Approximate values: calculated results with some random noise added.

The short answer is that the approximate r2SCAN solute-vacancy binding energy (positive if they attract) for Re migration by the vacancy mechanism in Ir (Fm-3m, fcc, on Ir's site, paired with a vacancy of Ir) is about -0.1 eV.
Using approximate r2SCAN, we find that the solute-vacancy binding energy (positive if they attract) for vacancy-assisted diffusion of substitutional Mn on Ta sites in tantalum (Ta) (Im-3m, bcc) is 0.28 eV.
For a system consisting of Si migration by the vacancy mechanism in Ni (Fm-3m, fcc, on Ni's site, paired with a vacancy of Ni), the approximate r2SCAN solute-vacancy binding energy (positive if they attract) is -0.01 eV.
Estimated solute-vacancy binding energy (positive if they attract) for vacancy-assisted diffusion of substitutional Ag on Ir sites in iridium (Ir) (Fm-3m, fcc) (approximate r2SCAN): 0.22 eV.
In this work, the solute-vacancy binding energy (positive if they attract) for vacancy-assisted diffusion of substitutional Ta on Ag sites in silver (Ag) (Fm-3m, fcc) (remark: The lowest form has the vacancy as far from the guest as the definition allows, so they may repel, and be kept together only by the definition) at the approximate r2SCAN level is -0.1 eV.
Our approximate r2SCAN estimate of the solute-vacancy binding energy (positive if they attract) for vacancy-assisted diffusion of substitutional Re on Ti sites in titanium (Ti) (P6$_3$/mmc, hcp) is about 0.3 eV.
The predicted solute-vacancy binding energy (positive if they attract) for vacancy-assisted diffusion of substitutional Ta on Ir sites in iridium (Ir) (Fm-3m, fcc), using approximate r2SCAN, is about -0.1 eV.
This section concerns vacancy-assisted diffusion of substitutional In on W sites in tungsten (W) (Im-3m, bcc), whose solute-vacancy binding energy (positive if they attract) in approximate r2SCAN is about 0.73 eV.
Turning to Pt migration by the vacancy mechanism in Cu (Fm-3m, fcc, on Cu's site, paired with a vacancy of Cu), the approximate r2SCAN solute-vacancy binding energy (positive if they attract) amounts to about 0.05 eV.
Note on vacancy-assisted diffusion of substitutional Ag on Al sites in aluminum (Al) (Fm-3m, fcc): solute-vacancy binding energy (positive if they attract) with approximate r2SCAN is about 0.08 eV.
